crystal & space group & system & functional & remark & result \\
\hline
AlGa$_3$MgS$_7$ & P$\bar{1}$, #2 & - & ML-r²SCAN & without LO-TO splitting & highest Γ-point phonon frequency 457 cm-1 \\
As$_2$Ca$_6$I$_3$P & C2/m, #12 & (10$\bar{1}$)-oriented surface & ML-r2SCAN+D4 & - & ionisation energy 4.2 eV \\
BaCu$_2$GeS$_4$ & P3m1, #156 & - & ML-r²SCAN & - & E$_{form}$ -0.9 eV/atom \\
junction between β-(Al$_x$Ga$_{1-x}$)$_2$O$_3$ (x = 0.75) and β-AlIn$_x$Ga$_{1-x}$O$_3$ (x = 0.25) grown on β-In$_{0.25}$Ga$_{1.75}$O$_3$(010) & - & - & an ML model of a dielectric-dependent hybrid with spin–orbit coupling & this method failed a lab check & valence band offset of β-Al$_{1.5}$Ga$_{0.5}$O$_3$ with respect to β-AlIn$_{0.25}$Ga$_{0.75}$O$_3$ 0.0 eV \\
2L-CuI & - & - & ML-r2SCAN+rVV10 & this method failed a lab check & interlayer separation energy 0.26 J/m² \\
O$_7$Sc$_2$Zr$_2$ & Fd$\bar{3}$m, #227 & (100)-oriented surface & ML-r²SCAN & - & ionisation energy 6.0 eV \\
Ti$_2$Ga/AlSb(001) metal-semiconductor junction & - & - & ML-r2SCAN with HSE06 band edges & this method failed a lab check & Φ$_{Bn}$ 1.0 eV \\
Ga$_2$GeSr$_8$ & C2/m, #12 & - & ML-r²SCAN & - & plasma energy 1.4 eV \\
AlO$_4$V & I$\bar{4}$, #82 & (100)-oriented surface & ML-r²SCAN & - & ionisation energy 8.4 eV \\
Ca$_3$Cr–amorphous ZrO$_2$ interface & - & - & ML-r²SCAN & a learned potential made the glass & work of adhesion W$_{ad}$ for rigid separation 3.5 J/m² \\
Ta$_3$AlC$_2$(0001)/Sr(0001) interface, lattice match 3 & - & - & ML-r2SCAN+rVV10 & this method failed a lab check & work of interfacial separation 2.2 J/m² \\
Rb$_2$Se & Fm$\bar{3}$m, #225 & - & ML-r2SCAN+rVV10 & - & valence-band hole effective mass 7 mₑ \\